These calculated values have been blurred a little, so none is exact

## 4H-silicon carbide, B_C–C_i complex
approximate HSE06 results
remark: B_C–C_i(+2) has rearranged away from the named sites
Eb for B_C× + C_i•• ⇌ (B_C–C_i)•• (positive = bound): 3.97 eV